# Values estimated by a neural network (not simulated directly)

With ML-r2SCAN+rVV10, we obtain for the (100) BeIn2Te4 surface [I-4, No. 82] (from the bulk band edges) an ionization potential (IP) of 5.70 eV.
With ML-HSE06, we obtain for the (010) NaNi2HOF4 surface [P2_1/c, No. 14] (from the bulk band edges) an ionization potential (IP) of 6.70 eV.
With ML-HSE06, we obtain for the (10-14) Rb2GeSi3O9 surface [P6_3/m, No. 176] (from the bulk band edges) an ionization potential (IP) of 7.89 eV.
With ML-r2SCAN+rVV10, we obtain for the (101) Ba2MnO3 surface [Pnma, No. 62] (from the bulk band edges) an ionization potential (IP) of 2.34 eV.
Calculations on the (001) Fe2WO6 surface [Pbcn, No. 60] (from the bulk band edges) with ML-HSE06 yield an ionization potential (IP) of 8.29 eV.
With ML-HSE06, we obtain for the (01-1) La7InAl7VO24 surface [P1, No. 1] (from the bulk band edges) an ionization potential (IP) of 5.60 eV.
With ML-HSE06, we obtain for the (100) RbSrPO4 surface [P2_1/c, No. 14] (from the bulk band edges) an ionization potential (IP) of 5.85 eV.
Calculations on the (010) Cd2VO4Cl surface [Pbcm, No. 57] (from the bulk band edges) with ML-HSE06 yield an ionization potential (IP) of 8.52 eV.